Machine-learning estimates for known or invented materials (not simulated directly).

With ML-HSE06 + SOC, we obtain for In₀.₇₅Ga₀.₂₅As₀.₇₅Sb₀.₂₅/In₀.₆₂₅Al₀.₀₆₂₅Ga₀.₃₁₂₅As (substrate: InAs(110)) (remark: this method failed a lab check) a hole barrier from the first layer into the second of 0.17 eV.